Estimates, from a fitted model

Table. ML-estimated static dielectric constant.
SeBr$_{2}$O, 6.1
Yb$_{0.94}$La$_{0.06}$Cl$_{3}$, 7.4
Sb$_{2}$Ga$_{2}$Al$_{2}$O$_{9}$, 10
NiWSeO6, 11
FeSiTeO$_{6}$, 12
Cu$_{0.25}$Zn$_{0.75}$O, 9
AlFeO$_{9}$Y$_{4}$, 14
Ba2CaGe2O7, 10
HTi2BiO6, 69
Cs$_{2}$NiSn$_{2}$GeF$_{12}$, 8
MgTa$_{2}$GeO$_{8}$, 19
PbSiMoO$_{6}$, 23
NaLiSi4O9, 6.3
BaPTaO$_{6}$, 21
Ba$_{2}$Y$_{2}$CuSnO$_{8}$, 16
Ba$_{3}$CaTa$_{2}$S$_{9}$, 36
Sm2GaTaO7, 24
nickel metaphosphate, 6.0
Ba$_{2}$LaNbO$_{5.75}$S$_{0.25}$, 47
AgAlI4O12, 11
MnNiO2, 15
Sr$_{5}$Ta$_{1.71}$Nb$_{2.29}$O$_{15}$, 36
SrCrPdO$_{6}$, 12
GdScSe$_{3}$, 22
Mn$_{2}$Ge$_{3}$O$_{8}$, 10
Nd$_{4}$SiO$_{8}$, 17
NaMn$_{0.04}$Mg$_{0.96}$F$_{3}$, 7.1
Sr$_{2}$BiNbO$_{6}$, 67
Ba$_{0.1}$Sr$_{1.9}$La$_{0.016}$LuNbO$_{6.032}$, 29
TaIr$_{2}$C$_{6}$S$_{6}$Cl$_{7}$, 6.2
YbFe3S6, 18
Sr$_{3}$NdTa$_{3}$O$_{12}$, 28